Machine-learning estimates, not calculations

With ML-estimated r2SCAN+rVV10, we obtain for the Cu(110) (Fm-3m)/BaZrO3(100) (Pm-3m) interface (remark: this method failed a lab check: work of separation) an ideal work of separation (W_sep) of 1.33 J/m².
With ML-estimated r2SCAN+rVV10, we obtain for the Zr(0001) (P6_3/mmc)/Na2O(111) (Fm-3m) interface (remark: this method failed a lab check: work of separation) an ideal work of separation (W_sep) of 0.53 J/m².
Calculations on P63/mmc Zr3Al3C5(0001) on Pnma BaSi2O5(100) with ML-estimated r2SCAN+rVV10 (remark: this method failed a lab check: work of separation) yield an ideal work of separation (W_sep) of 0.55 J/m².
With ML-estimated r2SCAN+rVV10, we obtain for the LuMg(110) (Pm-3m)/Cs2PbCl6(110) (Fm-3m) interface (remark: this method failed a lab check: work of separation) an ideal work of separation (W_sep) of 2.66 J/m².
With ML-estimated r2SCAN+rVV10, we obtain for the MgAg(100) (Pm-3m)/LaAlO3(01-12) (R-3c) interface (remark: this method failed a lab check: work of separation) an ideal work of separation (W_sep) of 1.25 J/m².
With ML-estimated r2SCAN+rVV10, we obtain for the PtCoO2(0001) (R-3m)/PdAs2(110) (Pa-3) interface an ideal work of separation (W_sep) of 3.98 J/m².
Calculations on the NiB(110) (Cmcm)/Pd3Sn(110) (Pm-3m) interface with ML-estimated r2SCAN+rVV10 yield an ideal work of separation (W_sep) of 4.39 J/m².
Calculations on the YGe3(021) (Cmcm)/Sr2Ta2O7(010) (Cmcm) interface with ML-estimated r2SCAN+rVV10 (remark: this method failed a lab check: work of separation) yield an ideal work of separation (W_sep) of 0.53 J/m².